# Properties predicted by machine learning (not calculations)

Within ML-r2SCAN+rVV10, Cu(001) on Al-ended Nb2AlC(0001) (211 MAX structure) (remark: this method failed a lab check) is found to have an interface separation energy of 3.68 J m⁻².
Within ML-r2SCAN+rVV10, Pb(001)/In2O3(0001) (corundum type) (remark: this method failed a lab check) is found to have an interface separation energy of 0.96 J m⁻².
Within ML-r2SCAN+rVV10, Ca(111)/TiSi2(111) (C49 type) (remark: this method failed a lab check) is found to have an interface separation energy of 2.00 J m⁻².
Within ML-r2SCAN+rVV10, W(110)/baryte-type BaSO4(001) (remark: this method failed a lab check) is found to have an interface separation energy of 0.61 J m⁻².